Estimates, from a fitted model

# ML-estimated Young's modulus [gigapascals]; ML-estimated ΔH_f [eV per atom]; ML-estimated volume per atom V₀ [Å^3]; ML-estimated nanoindentation hardness [gigapascals]
RhHg₃Pr₃, 65 -0.61 25 2.3
Er₀.₆₆₇Yb₀.₆₆₇Lu₀.₆₃₃₇Au₀.₀₃₃₄Si₂O₇, 191 -3.5 12.6 11
Ce2CoB10, 330 -0.59 10.1 24
Fe₃.₅₁Ge₀.₄₉N₀.₈₆, 197 -0.10 10.9 7.5
PtNb, 330 -0.62 15.9 4.6
Cu₃Ti₄BaO₁₂, 235 -2.6 10.6 9
Mn₂CeN₂, 198 -1.1 12.7 9
MoFe₂C₄, 369 0.03 9.0 16
Dy₂Ge₂Ni (P4/mbm), 141 -0.9 19.5 5.3
Ni₅Sn, 189 -0.15 12.2 3.7
Ti₀.₆₅Ta₀.₀₂₂Fe₀.₀₈₈V₀.₂₄C (Fm-3m), 453 -0.77 9.9 32
HfNbTaTiNiC5 (Fm-3m), 390 -0.67 10.8 18
Sm₀.₆La₀.₄, 44.7 -0.05 35 0.60
Hf₅Sb₃ (Pnma), 129 -0.68 22 4.6
Al0.8Co6.32Re0.044W0.836, 267 -0.09 11.6 5.0
Al₂Gd₂CaO₇, 261 -3.6 11.1 12
Hg2MoS4, 36.1 -0.45 24 1.5
C₄H₉O₄Pt, 21.0 -0.53 9.3 1.4
GaSi2, 111 0.00 18.5 6.0
Sr2Fe9B6, 213 -0.24 11.7 13
VHfTa (Im-3m), 106 -0.05 18.3 4.0
Fe₈Ti₂C₉O, 272 -0.22 9.4 15
GaBeCuS₃, 114 -0.9 17.2 4.8
SnGe2.85O0.15Te4, 40.7 -0.25 29 1.0